Estimated by a model fitted to DFT

Compound; Theory; W_sep [J/m²]
Fm-3m TiN(100) on Fm-3m Pb(100); ML-predicted r²SCAN+rVV10; 0.8